Machine-learning estimates for possibly hypothetical materials (not calculations):

ML-r2SCAN run on PrGa(PO4)2 in Pm finished: CBM effective mass = 0.57 m_0
ML-r2SCAN run on ScMnRu in Imma, (011) surface plane finished: surface energy σ = 2.00 J m-2